Values estimated by a neural network for real and hypothetical materials

| Compound | Theory | Interface energy [J/m²] |
|---|---|---|
| VNi2/GaAs (001) | ML-r2SCAN | 1.00 |
| LaSi2/BAs (001) | ML-r2SCAN | -0.10 |